{"formula": "(010) RbAsP2O7 surface", "sg": "#5", "case": "from the bulk band edges", "xc": "ML-DFT-HSE06", "IP [eV]": 8.01}
{"formula": "GeOS", "sg": "P4/nmm", "case": "(100) surface, from the bulk band edges", "xc": "ML-DFT-HSE06", "IP [eV]": 7.48}
{"formula": "(010) Y2Ge4CAs6 surface", "sg": "#14", "case": "from the bulk band edges", "xc": "ML-DFT-HSE06", "IP [eV]": 4.77}
{"formula": "(010) MgCd2Se3 surface", "sg": "#44", "case": "from the bulk band edges", "xc": "ML-r²SCAN+rVV10", "IP [eV]": 6.33}
{"formula": "(112) barium yttrium oxide surface", "sg": "#59", "case": "from the bulk band edges", "xc": "ML-DFT-HSE06", "IP [eV]": 5.43}
{"formula": "(10-11) K3Nb3O6(BO3)2 surface", "sg": "#189", "case": "from the bulk band edges", "xc": "ML-DFT-r2SCAN", "IP [eV]": 5.81}
{"formula": "NaMg4(AsO4)3", "sg": "I-42d", "case": "(110) surface, from the bulk band edges", "xc": "ML-DFT-HSE06", "IP [eV]": 8.73}
{"formula": "(10-10) Ba4Cr2NpS9 surface", "sg": "#150", "case": "from the bulk band edges", "xc": "ML-r²SCAN+rVV10", "IP [eV]": 3.84}
{"formula": "SnPd2O6", "sg": "P-31m", "case": "(0001) surface, from the bulk band edges", "xc": "ML-r²SCAN+rVV10", "IP [eV]": 8.45}
{"formula": "(01-12) NiGeO3 surface", "sg": "#148", "case": "from the bulk band edges", "xc": "ML-r²SCAN+U", "IP [eV]": 7.00}
{"formula": "(011) Ti7SiRuO18 surface", "sg": "#13", "case": "from the bulk band edges", "xc": "ML-DFT-HSE06", "IP [eV]": 7.63}
{"formula": "(10-1) bismuth oxide surface", "sg": "#11", "case": "from the bulk band edges", "xc": "ML-r²SCAN+rVV10", "IP [eV]": 5.06}
{"formula": "(001) Ba2GaSiP surface", "sg": "#11", "case": "from the bulk band edges", "xc": "ML-r²SCAN+rVV10", "IP [eV]": 1.98}
{"formula": "(103) BaVPt2O7 surface", "sg": "#87", "case": "from the bulk band edges", "xc": "ML-r²SCAN+U", "IP [eV]": 5.44}
{"formula": "MgCuSn2SiAs5", "sg": "P1", "case": "(010) surface, from the bulk band edges", "xc": "ML-r²SCAN+rVV10", "IP [eV]": 4.89}
{"formula": "Ga3O4F", "sg": "C2/m", "case": "(11-3) surface, from the bulk band edges", "xc": "ML-DFT-HSE06", "IP [eV]": 9.35}
{"formula": "Cs4TeS3O16", "sg": "Fm-3m", "case": "(110) surface, from the bulk band edges", "xc": "ML-DFT-r2SCAN", "IP [eV]": 6.91}
{"formula": "Ca2CoMoO6", "sg": "C2/m", "case": "(20-1) surface, from the bulk band edges", "xc": "ML-r²SCAN+U", "IP [eV]": 4.56}
{"formula": "(100) Cu2In2TiS4 surface", "sg": "#132", "case": "from the bulk band edges", "xc": "ML-DFT-r2SCAN", "IP [eV]": 5.04}
{"formula": "Na2Bi4O7", "sg": "C2/c", "case": "(010) surface, from the bulk band edges", "xc": "ML-DFT-HSE06", "IP [eV]": 5.50}
{"formula": "Sr4Nb2O9", "sg": "P321", "case": "(10-10) surface, from the bulk band edges", "xc": "ML-DFT-r2SCAN", "IP [eV]": 4.58}
{"formula": "(501) HgCdBe3Se5 surface", "sg": "#20", "case": "from the bulk band edges", "xc": "ML-r²SCAN+rVV10", "IP [eV]": 5.91}
{"formula": "(11-1) KTi(SO4)2 surface", "sg": "#12", "case": "from the bulk band edges", "xc": "ML-r²SCAN+U", "IP [eV]": 6.17}
{"formula": "(010) Rb2NaLiO4 surface", "sg": "#11", "case": "from the bulk band edges", "xc": "ML-DFT-HSE06", "IP [eV]": 3.92}
{"formula": "(101) Ca9W3AuO16 surface", "sg": "#140", "case": "from the bulk band edges", "xc": "ML-r²SCAN+U", "IP [eV]": 3.41}
{"formula": "(11-20) gallium oxide surface", "sg": "#169", "case": "from the bulk band edges", "xc": "ML-DFT-r2SCAN", "IP [eV]": 8.12}
{"formula": "(101) NaGdCr2O8 surface", "sg": "#119", "case": "from the bulk band edges", "xc": "ML-DFT-r2SCAN", "IP [eV]": 6.70}
{"formula": "MgZnN4O12", "sg": "Cmc21", "case": "(310) surface, from the bulk band edges", "xc": "ML-DFT-r2SCAN", "IP [eV]": 8.29}
{"formula": "(100) Sb2SiO5 surface", "sg": "#4", "case": "from the bulk band edges", "xc": "ML-DFT-r2SCAN", "IP [eV]": 6.40}
{"formula": "(010) Cu2Pt3O8 surface", "sg": "#12", "case": "from the bulk band edges", "xc": "ML-DFT-HSE06", "IP [eV]": 7.06}
{"formula": "(11-1) Zn28Co7PdS37 surface", "sg": "#15", "case": "from the bulk band edges", "xc": "ML-DFT-r2SCAN", "IP [eV]": 5.71}
{"formula": "(31-2) Cs3HSe2O8 surface", "sg": "#15", "case": "from the bulk band edges", "xc": "ML-DFT-r2SCAN", "IP [eV]": 6.79}